ML-r2SCAN+rVV10 with HSE06 band edges gives the W(111)–1L InSe interface (remark: this method failed a lab check) an Ec − EF at the interface of 1.03 eV. ML-r2SCAN+rVV10 with HSE06 band edges gives the VTe2–1L α-In2Se3 (octahedral In down) interface (remark: this method failed a lab check) an Ec − EF at the interface of -0.16 eV. ML-r2SCAN+rVV10 with HSE06 band edges predicts that the TaN(100)–1L WSSe (Se side down) interface (remark: this method failed a lab check) has an Ec − EF at the interface of 0.43 eV. ML-r2SCAN+rVV10 with HSE06 band edges predicts that monolayer Bi2Te3 on Pb(100) (remark: this method failed a lab check) has an Ec − EF at the interface of -0.73 eV. ML-r2SCAN+rVV10 with HSE06 band edges predicts that the HfTe2–1L BiOI interface (remark: this method failed a lab check) has an Ec − EF at the interface of 0.05 eV. ML-r2SCAN+rVV10 with HSE06 band edges predicts that the TiC(100)–1L SnSe2 interface (remark: this method failed a lab check) has an Ec − EF at the interface of 0.08 eV. ML-r2SCAN+rVV10 with HSE06 band edges predicts that the NbS2–1L GeS interface (remark: this method failed a lab check) has an Ec − EF at the interface of 2.21 eV. ML-r2SCAN+rVV10 with HSE06 band edges gives the VS2–1L SnSe2 interface (remark: this method failed a lab check) an Ec − EF at the interface of 0.50 eV. ML-r2SCAN+rVV10 with HSE06 band edges gives the NbSe2–1L WS2 interface (remark: this method failed a lab check) an Ec − EF at the interface of 1.75 eV. ML-r2SCAN+rVV10 with HSE06 band edges gives the Au(110)–1L GaSe interface (remark: this method failed a lab check) an Ec − EF at the interface of 0.81 eV. ML-r2SCAN+rVV10 with HSE06 band edges predicts that the Cu(111)–1L PdS2 interface (remark: this method failed a lab check) has an Ec − EF at the interface of 0.58 eV. ML-r2SCAN+rVV10 with HSE06 band edges predicts that monolayer SnS on Ru(0001) (remark: this method failed a lab check) has an Ec − EF at the interface of 0.82 eV.